Estimated by a model fitted to DFT

α-quartz SiO2 (P3221), C_Si-Ca_Si pair
functional: ML-estimated HSE06
remark: shallow levels aren't counted
location of ε(+2/+1) above the valence band edge: 0.44 eV

zinc-blende ZnS, substitutional Ge on the Zn site in the first coordination shell of a single In atom replacing Zn
functional: ML-predicted HSE06
remark: shallow levels aren't counted
+3/+1 level relative to the VBM: 1.28 eV